glassy Si₃₁.₅Sr₂.₇O₆₅.₈ / an ML model of a learned potential / density 2.4 g/cm³